# Properties predicted by machine learning for known or invented materials

Calculations on CoO4Sr2Zn (P6_3/mmc) with ML-r²SCAN+U (remark: without LO-TO splitting) yield a highest Γ-point phonon frequency of 659 1/cm. Calculations on Sr2Ru3O10 (10-1) [C2/m]/LaOF (001) [P4/nmm] with ML-r²SCAN+rVV10 with HSE06 band edges (remark: this method failed a lab check) yield an n-type Schottky barrier of 4.7 eV. With ML-r2SCAN, we obtain for Ir2Mo3Nb3 (R32) a plasma frequency of 3.8 eV. Calculations on substitutional F on the O site in Ba3O8Sr (Cmmm) (at the chemical potential limit most favorable to the defect) with ML-r²SCAN with HSE06 band edges (remark: further charges may be stable) yield a defect formation enthalpy with the Fermi energy at midgap of 0.4 eV. Calculations on In (101) [I4/mmm]/CaCl2 (010) [Pnnm] with ML-r²SCAN+rVV10 with HSE06 band edges (remark: this method failed a lab check) yield an n-type Schottky barrier of 2.8 eV. Calculations on ClCsO2Te (P2_1/m) with ML-r²SCAN+rVV10 yield an estimated energy band gap of 3.0 eV. Calculations on interstitial H in In4AsP3 (P63mc) with an ML model of the study of a defect (r²SCAN+rVV10, against HSE06's band edges) (remark: further charges may be stable) yield a defect formation energy for a midgap Fermi level, minimized over the allowed atomic chemical potentials of 1.6 eV. With ML-r2SCAN, we obtain for amorphous Si55P30N15 oxide (remark: a learned potential made the glass) a static dielectric constant ε0 of 4.6. Calculations on Fe3Ir/a-ZrO2 with ML-r2SCAN (remark: a learned potential made the glass) yield an unrelaxed W_sep of 2.3 J/m^2. Calculations on AlCa6In5 (Cmmm) with ML-r2SCAN yield a plasma frequency of 5.7 eV. With ML-r²SCAN+rVV10, we obtain for amorphous H36Si25N26C13 at 2.098 g/cm³ (remark: a learned potential made the glass) an E-modulus of 104 GPa. With ML-r2SCAN, we obtain for the (102) surface of WCoB4 (Pmma) a WF of 4.8 eV. With ML-r²SCAN+rVV10, we obtain for the (10-14) surface of AgSbSe2 (R-3m) a valence band maximum below the vacuum level of 4.4 eV. Calculations on BaTeO3 (P21/m) with ML-HSE06 yield an estimated energy band gap of 3.8 eV. With ML-r²SCAN+rVV10 with HSE06 band edges, we obtain for the SrCO3 (101) [Pnma]/SrSe (100) [Fm-3m] heterojunction a valence-band edge of SrCO3 above that of SrSe of -2.6 eV. With ML-HSE06, we obtain for C9H8ClN9O6 (P-1) an estimated energy band gap of 2.9 eV. Calculations on the BaF2 (111) [Fm-3m]/GaS (0001) [P6_3/mmc] heterojunction with ML-r²SCAN+rVV10 with HSE06 band edges yield a valence-band edge of BaF2 above that of GaS of -3.0 eV. Calculations on a H interstitial in As26Ga27N (P1) with ML-r²SCAN with HSE06 band edges (remark: further charges may be stable) yield a (+1/0) level relative to the valence band maximum of 1.0 eV. With ML-r2SCAN, we obtain for the amorphous SiO2/HfO2 interface modified by an oxide layer of 50 at.% Ge and 50 at.% W on a cation basis (remark: a learned potential made the glass; this method failed a lab check; the HfO2 is largely crystalline) a threshold voltage shift of -0.20 V. Calculations on a neutral vacancy on the Cu sublattice in CuO3Y (Pbcm) (Cu-rich regime) with ML-r2SCAN yield a formation energy of 4.3 eV. Calculations on R-3m CdCN2(11-20) on P-4m2 HgCdTe2(100) [zincblende (110)] with ML-r²SCAN+rVV10 (remark: this method failed a lab check) yield a separation work of 0.5 J/m^2. Calculations on substitutional Co on the Ga site in As7Ga8Sb (F-43m) with ML-r²SCAN with HSE06 band edges (remark: further charges may be stable) yield a (+1/0) level relative to the valence band maximum of 0.0 eV. With ML-r2SCAN, we obtain for the (1 0 0) surface of As2CaNi2 (P4/nmm) a WF of 4.1 eV. With ML-r2SCAN, we obtain for AgAuMo4Pt6 (P4/mmm) a G of 94 GPa.